Machine-learning estimates, not calculations

ML-r2SCAN+rVV10 gives P63/mmc Lu(0001) on Pnma SnSe(100) (remark: this method failed a lab check: work of separation) a work of separation of 2 J/m². ML-r2SCAN+rVV10 gives R-3 BiI3(01-12) on Fd-3m Si(110) a work of separation of 1.1 J/m². ML-r2SCAN+rVV10 predicts that β-Mo2N (001) on a 1:2 ordered perovskite Ba3MgNb2O9 (01-11) substrate (remark: this method failed a lab check: work of separation) has a work of separation of 3.1 J/m². ML-r2SCAN+rVV10 gives I4/mcm Mo5Ge3(100) on Fm-3m Pb(100) a work of separation of 1.6 J/m². ML-r2SCAN+rVV10 predicts that Ta (110) on top of Si-terminated W5Si3 (110) (remark: this method has passed no lab check, and failed one on pairs that react) has a work of separation of 4.5 J/m². ML-r2SCAN+rVV10 predicts that Pmn21 TaIrTe4(001) on P63/mmc Ti(0001) has a work of separation of 1.8 J/m². ML-r2SCAN+rVV10 predicts that cubic LaMg2 (100) on a tetragonal Ni3P (110) substrate has a work of separation of 2.6 J/m². ML-r2SCAN+rVV10 gives Fm-3m RbBr(100) on C2/c ZnSiO3(110) a work of separation of 0.5 J/m². ML-r2SCAN+rVV10 predicts that trigonal AgScSe2 (10-12) on an orthorhombic BaCl2 (001) substrate has a work of separation of 0.5 J/m². ML-r2SCAN+rVV10 predicts that MoSi2-type TaNi2 (001) on an orthorhombic Pd3Te2 (010) substrate has a work of separation of 3.2 J/m². ML-r2SCAN+rVV10 gives Im-3m Mo(111) on Pm-3m KMgH3(110) (remark: this method failed a lab check: work of separation) a work of separation of 1.8 J/m². ML-r2SCAN+rVV10 predicts that hexagonal WC (10-10) on a cubic SrSe (100) substrate (remark: this method failed a lab check: work of separation) has a work of separation of 0.8 J/m². ML-r2SCAN+rVV10 gives half-Heusler ZrCoBi (110) on a cubic TlBr (110) substrate a work of separation of 1.1 J/m². ML-r2SCAN+rVV10 predicts that Mg (0001) on top of α-silicon nitride-structured Si3N4 (10−10) (remark: this method failed its lab check) has a work of separation of 2.2 J/m². ML-r2SCAN+rVV10 predicts that orthorhombic GeS (001) on an orthorhombic Sr2SnS4 (100) substrate has a work of separation of 0.6 J/m². ML-r2SCAN+rVV10 predicts that F-43m BeSe(110) on I-42d AgGaTe2(110) has a work of separation of 0.2 J/m². ML-r2SCAN+rVV10 predicts that I4/mmm TiH2(101) on R-3m PdCoO2(0001) has a work of separation of 4.1 J/m². ML-r2SCAN+rVV10 gives tetragonal NbAs (001) on a rhombohedral RbYS2 (0001) substrate (remark: this method failed a lab check: work of separation) a work of separation of 0.3 J/m². ML-r2SCAN+rVV10 predicts that Pm-3m CuAu3(111) on Fm-3m DyH2(111) has a work of separation of 2.3 J/m². ML-r2SCAN+rVV10 gives P4/nmm Ta2Se(001) on Pmn21 Cu2HgSiSe4(110) (remark: this method failed a lab check: work of separation) a work of separation of 0.3 J/m². ML-r2SCAN+rVV10 predicts that orthorhombic Ag3PSe4 (110) on a wurtz-stannite AgCd2GaS4 (110) substrate has a work of separation of 0.6 J/m². ML-r2SCAN+rVV10 predicts that orthorhombic HfSi (210) on a face-centered cubic Ni (110) substrate has a work of separation of 4.1 J/m². ML-r2SCAN+rVV10 gives R-3c LaCuO3(01-12) on Pa-3 RuS2(100) (remark: this method failed a lab check: work of separation) a work of separation of 2.3 J/m². ML-r2SCAN+rVV10 gives orthorhombic FeAl3Si2 (110) on a CaCu5-type YCo5 (11-21) substrate a work of separation of 4.1 J/m².